These calculated values have been blurred a little, so none is exact.

Evaluating the binding energy Eb (EF = Ev + Eg/2, > 0 is attractive) for magnesium incorporated on the silicon sublattice adjacent to an oxygen vacancy in α-quartz SiO2 (P3221, No. 154) with approximate HSE06 gives 2.8 eV.
Next is the WSi2/Si(001) contact, with segregated O (remark: this method failed its lab check), where approximate r2SCAN with HSE06 band edges puts the electron Schottky barrier at 0.8 eV.
In the case of Bi in place of Ge at the interface of GaAs on Ge(001) (1.55×10¹⁴ per cm²), the E_seg (from bulk Ge) from approximate r2SCAN is -0.08 eV.
For the change in electron barrier height (ΔΦB,n) of Sn for Si in plane 1 (site 1, with 3 Ti, 2 Ge and 1 Si as neighbours) at a contact of amorphous Ti0.62(Si,Ge)0.38 on Si0.5Ge0.5, sample 3, approximate HSE06+SOC yields about -0.09 eV.
Modelling a boron substitutional adjacent to a magnesium substitutional in C (Fd-3m, No. 227) with approximate r2SCAN, one finds that the (-1/-2) level relative to the valence band maximum is about 3.69 eV.
With the approximate r2SCAN functional, the upper limit of the migration energy for three-dimensional diffusion for Pd migration by the interstitial mechanism in SnO2 (P42/mnm, rutile, charge +2) works out to about 0.99 eV.
We consider Si migration by the interstitial mechanism in SnO2 (P42/mnm, rutile, charge +4) (remark: In r2SCAN a form with the displaced host atom further from the guest, or the host further rearranged, lies up to 0.2 eV below the lowest compact form), for which the approximate r2SCAN migration barrier along [0 0 1] is 0.0 eV.
The approximate r2SCAN ΔG_seg at grain boundaries for titanium in hexagonal close-packed cobalt at 600 K is -0.2 eV.
The approximate dielectric-dependent hybrid+SOC band offset VBM(Sr0.5Ca0.5Zr0.75Ti0.25O3) − VBM(Ba0.5Sr0.5TiO3) for the junction between Sr0.5Ca0.5Zr0.75Ti0.25O3 and Ba0.5Sr0.5TiO3, (001) orientation, at the in-plane lattice constant of Sr0.5Ca0.5Zr0.75Ti0.25O3 is -0.5 eV.
Approximate r2SCAN | indium incorporated on the hafnium sublattice in ferroelectric orthorhombic HfO2 (remark: some electrons of In_Hf(-3) may be the host's own; the host may rearrange around In_Hf(-3)) | metastable (-2/-3) level relative to the valence band maximum | about 4.89 eV
According to approximate r2SCAN, the energy at the substitutional site in the second Ge atomic layer relative to the main interface site for beryllium occupying Ge or Si lattice sites at the interface of germanium on (001)-oriented silicon (1.69×10¹⁴ cm⁻²) equals about 0.02 eV.
In the case of boron incorporated on the gallium sublattice adjacent to carbon incorporated on the nitrogen sublattice in GaN, the binding energy Eb (neutral pair from neutral constituents, > 0 is attractive) from approximate HSE06 is 0.53 eV.
Note that the approximate r2SCAN+rVV10 with HSE06 band edges band offset CBM(SnSe) − CBM(BiBrTe) for a bilayer with SnSe on top of BiBrTe is 1.4 eV.
When V_{O}-mediated N_{O} diffusion in wurtzite BeO (singly positive) is treated with approximate HSE06, the energy barrier for migration within the (0 0 1) plane is about 2.85 eV.
Approximate r2SCAN predicts the (+4/+3) level relative to the valence band maximum for carbon incorporated on the oxygen sublattice adjacent to chlorine incorporated on the oxygen sublattice in baddeleyite (ZrO2) (remark: a level of C_O–Cl_O may be missing) to be 1.37 eV.
The table lists the approximate HSE06 binding energy Eb (EF = Ev + Eg/2, > 0 is attractive) for a hydrogen interstitial defect adjacent to an oxygen interstitial defect in Ge as about 0.7 eV.
Approximate HSE06 predicts the binding energy Eb (neutral pair from neutral constituents, > 0 is attractive) for arsenic incorporated on the silicon sublattice adjacent to nitrogen incorporated on the carbon sublattice in 4H-SiC to be about 1.3 eV.
Note on Ba on Zr's site in monoclinic ZrO2 (P21/c) (remark: the host may rearrange around Ba_Zr(0)): (0/-2) level relative to the valence band maximum with approximate PBE0 is about 1.8 eV.
